Surrogate-model predictions

Task: estimate the ML-r2SCAN result for Te_As + V_As complex [0] in zinc-blende GaAs.
Answer: activation energy for migration 2.97 eV

Q: What does ML-HSE06 give for Cd hopping via vacancies in Si (Fd-3m) (diamond-cubic, on Si's site, paired with a vacancy of Si, charge +2)?
A: The kinetic barrier to long-range diffusion is 1.55 eV.

Task: estimate the surrogate r2SCAN result for Sc(Cd) diffusing via V(Cd), q = -1 in CdTe (F-43m) (zinc-blende).
Answer: migration barrier 1.21 eV

Q: What does ML-predicted r2SCAN give for the interstitial Mo atom in charge state +4 in TiO2 (anatase)?
A: The long-range migration barrier is 1.73 eV.

Task: estimate the estimated r2SCAN result for the Sn interstitial carrying total charge +1 in GaSb (zinc-blende).
Answer: migration energy 1 eV

Q: What does ML-r2SCAN give for interstitial He with charge 0 in zinc-blende AlAs?
A: The energy barrier for diffusion (excluding formation) is 0.99 eV.

Task: estimate the ML-predicted r2SCAN result for interstitial Ge in the +2 charge state in Al2O3 (θ-phase).
Answer: migration enthalpy 0.86 eV

Q: What does surrogate r2SCAN give for F(Ta) diffusing via V(Ta) in Ta (bcc)?
A: The energy barrier for diffusion (excluding formation) is 1.07 eV.

Task: estimate the estimated r2SCAN result for the interstitial Te atom carrying total charge 0 in Ge (diamond-cubic).
Answer: migration barrier 1.3 eV

Q: What does surrogate r2SCAN give for niobium migration by the interstitial mechanism in SiGe (F-43m) (ordered zinc-blende, charge +1)?
A: The migration enthalpy is 1.7 eV.

Task: estimate the estimated r2SCAN result for vacancy-assisted I on Si sites (with V_Si) carrying total charge -1 in SiC (4H).
Answer: rate-limiting migration barrier 4.72 eV

Q: What does ML-estimated HSE06 give for mobile interstitial Br [+3] in MoS2 (bulk 2H)?
A: The migration barrier is 1.06 eV.